1. CoAl2O4(100) [Fd-3m] deposited on LaOS(201) [Cmce]: ML-r²SCAN+rVV10 with HSE06 band edges valence band offset (CoAl2O4 relative to LaOS) -1.74 eV